Estimated by a model fitted to DFT

{"compound": "film of YIr₂(110) on HfB₁₂(100)", "method": "surrogate r2SCAN+rVV10", "separation work [J m-2]": 4.5}
{"compound": "film of FePt(001) on Ti₃AlC(100)", "method": "surrogate r2SCAN+rVV10", "separation work [J m-2]": 4.41}
{"compound": "Al(001) bonded to C54-type TiSi₂(010)", "method": "surrogate r2SCAN+rVV10", "remark": "this method has passed no lab check, and failed one on pairs that react", "ideal work of separation (W_sep) [J m-2]": 2.58}
{"compound": "Pnnm CuSe2(101) on Immm V3B4(001)", "method": "surrogate r2SCAN+rVV10", "separation work [J m-2]": 3.55}